Predictions of a model fitted to DFT for materials that may not exist (not calculations)

Sc5SeS5 (space group I4/m); ML-DFT (r2SCAN); plasma frequency ω_p 4.3 eV
Mg6Zr36Al3Bi2Pt (space group Cm); ML-DFT (r2SCAN); plasma frequency ω_p 1.6 eV
CaBi3Ru4O14 (space group C2); ML-DFT (r2SCAN); plasma frequency ω_p 1.4 eV
Hf12Ta40Os14Rh3Au9 (space group Pm); ML-DFT (r2SCAN); plasma frequency ω_p 2.5 eV